Estimated by a model fitted to DFT

I41/amd Mo2N(001) on I4/mmm Sr2ZnN2(001); estimated r2SCAN+rVV10 (remark: this method failed a lab check: work of separation); work of interfacial separation 1.4 J/m^2